# Predictions of a model fitted to DFT for possibly hypothetical materials (not simulated directly)

We ran ML-r²SCAN on the (010) face of Al1 La2 Pt3 Sn4 in Ibam, orthorhombic and found that its work function Φ is 4.03 eV.
We ran ML-r²SCAN on the (0001) face of K3 N4 Zr6 in P6<sub>3</sub>/mmc, hexagonal and found that its work function Φ is 2.91 eV.
When the (110) face of Cr1 Ge26 Ni27 in Pm-3m, cubic is calculated with ML-GGA-PBEsol, the work function Φ is 4.72 eV.
We ran ML-GGA-PBEsol on the (10-10) face of N2 Re3 V1 in P6<sub>3</sub>/mmc, hexagonal and found that its work function Φ is 5.09 eV.